Approximate values from a learned model for known or invented materials:

[ML-r²SCAN+rVV10] trigonal SnNiB2O6 (space group No. 143), (01-12) slab: surface energy = 1.36 J/m2
[ML-r2SCAN] tetragonal Hg8Cu2Ta3Ba (space group No. 123): bulk modulus = 77 GPa
[ML-r2SCAN] hexagonal zirconium (Zr) (space group No. 191), Se in dilute solid solution: heat of solution from its element = -1.29 eV
[ML-r2SCAN] amorphous SiO2/HfO2 with an oxide layer of 75% La and 25% Li (remark: a learned potential made the glass; this method failed a lab check; the HfO2 is largely crystalline): threshold shift = -0.745 V